Calculated results with some random noise added

With approximate HSE06, we obtain for Al on Hf's site next to Sr on Hf's site in polar orthorhombic HfO2 (remark: the host may rearrange around Al_Hf–Sr_Hf(+3); the host may rearrange around Al_Hf–Sr_Hf(0)) a transition level for +3/0 relative to the VBM of 0.5 eV.